Surrogate-model predictions

ML-estimated r2SCAN+rVV10 predicts that Pd16S7(110) on top of Nb3Pt(110) has a work of separation of 4.5 J/m².
ML-estimated r2SCAN+rVV10 predicts that PtGeSe(010) on top of AuI(001) has a work of separation of 0.3 J/m².
ML-estimated r2SCAN+rVV10 gives Si2CN4(100) on top of LiAlGe(110) a work of separation of 1.3 J/m².
ML-estimated r2SCAN+rVV10 gives hexagonal NbN(10-10) on top of Si3Ge(210) [diamond structure (310)] (remark: this method failed a lab check: work of separation) a work of separation of 1.5 J/m².
ML-estimated r2SCAN+rVV10 gives MoP2(021) on top of DyH2(111) a work of separation of 2.1 J/m².
ML-estimated r2SCAN+rVV10 gives CoSi2(111) on top of Sm2O2S(0001) (remark: this method failed a lab check: work of separation) a work of separation of 2.1 J/m².
ML-estimated r2SCAN+rVV10 predicts that MgAl2O4(111) on top of Ca3V2O8(11-2) has a work of separation of 2.1 J/m².
ML-estimated r2SCAN+rVV10 predicts that Pd4Se(100) on top of FePt(001) has a work of separation of 4.2 J/m².
ML-estimated r2SCAN+rVV10 predicts that V2AlC(0001) on top of LaBO3(100) (remark: this method failed a lab check: work of separation) has a work of separation of 1.9 J/m².
ML-estimated r2SCAN+rVV10 gives CuAu3(100) on top of PbF2(110) (remark: this method failed a lab check: work of separation) a work of separation of 0.6 J/m².
ML-estimated r2SCAN+rVV10 predicts that HfS2(0001) on top of Sc2O2S(0001) has a work of separation of 0.4 J/m².
ML-estimated r2SCAN+rVV10 predicts that Cmcm YSi(010) on P63/mmc Ru(0001) has a work of separation of 3 J/m².
ML-estimated r2SCAN+rVV10 predicts that TiTc(100) on top of PrCd(100) has a work of separation of 3.7 J/m².
ML-estimated r2SCAN+rVV10 predicts that Ni(100) on top of NaHoS2(10-14) (remark: this method failed a lab check: work of separation) has a work of separation of 1.7 J/m².
ML-estimated r2SCAN+rVV10 gives Cu2SnTe3(010) on top of Be(0001) a work of separation of 0.9 J/m².
ML-estimated r2SCAN+rVV10 predicts that Cmcm ScSi(010) on P-3m1 PdTe2(0001) has a work of separation of 1.7 J/m².